Estimated by a model fitted to DFT

P21/m TaSe3(001) on P213 RuGe(110); ML-r²SCAN+rVV10 (remark: this method failed a lab check: work of separation); interface separation energy 1 J m-2
3C-Ag(100) on a cubic ScSb(100) substrate; ML-r²SCAN+rVV10; interface separation energy 1.7 J m-2
Pm-3m Pd3Sn(100) on I4/mmm Sr2ZnN2(001); ML-r²SCAN+rVV10 (remark: this method failed a lab check: work of separation); interface separation energy 1.5 J m-2
orthorhombic V3B4(001) on an orthorhombic CaSO4(010) substrate; ML-r²SCAN+rVV10 (remark: this method failed a lab check: work of separation); interface separation energy 1 J m-2
orthorhombic perovskite SrNbO3(010) on a cubic TaIr3(110) substrate; ML-r²SCAN+rVV10; interface separation energy 3.3 J m-2
hexagonal La10Si8O3(10-10) on an apatite Ca5P3O12F(10-11) substrate; ML-r²SCAN+rVV10 (remark: this method failed a lab check: work of separation); interface separation energy 0.9 J m-2
monoclinic Pt3Si(10-1) on a cubic K2SiF6(110) substrate; ML-r²SCAN+rVV10 (remark: this method failed a lab check: work of separation); interface separation energy 0.5 J m-2
CuZn(110) on MgF2(100) (rutile structure); ML-r²SCAN+rVV10 (remark: this method failed a lab check: a work of adhesion's change between two substrates); work of interfacial separation per unit area 0.3 J m-2
Fm-3m ThN(100) on R-3m BaGeF6(10-10); ML-r²SCAN+rVV10 (remark: this method failed a lab check: work of separation); interface separation energy 1.3 J m-2
3C-Ag(111) on a cubic K2SnCl6(110) substrate; ML-r²SCAN+rVV10 (remark: this method failed a lab check: work of separation); interface separation energy 0.3 J m-2
rhombohedral Y2C(10-14) on an α-Ga(100) substrate; ML-r²SCAN+rVV10; interface separation energy 2.1 J m-2
Cmcm HfGe2(010) on Cmcm TaB(010); ML-r²SCAN+rVV10; interface separation energy 4.2 J m-2